ML-r2SCAN gives monoclinic Ca3Be2Si4 (#12) a plasmonic quality −ε1/ε2 at 633 nm of 0.02.